These calculated values have been blurred a little, so none is exact

- monoclinic HfO2, Sc_Hf center: approximate HSE06 charge-state transition level (−/0) under the CBM 4.99 eV
- diamond cubic Si (space group Fd-3m), Sb on Si's site next to interstitial Cl: approximate HSE06 (remark: Sb_Si–Cl_i(+2) is lower with its parts further apart) charge-state transition level (0/2+) under the CBM 0.49 eV
- monoclinic ZrO2 (space group P21/c), interstitial O next to interstitial O: approximate HSE06 charge-state transition level (+/2+) under the CBM 3.94 eV
- β-N4Si3 (space group P6_3/m), H_i-C_Si complex: approximate HSE06 charge-state transition level (3−/−) under the CBM 1.19 eV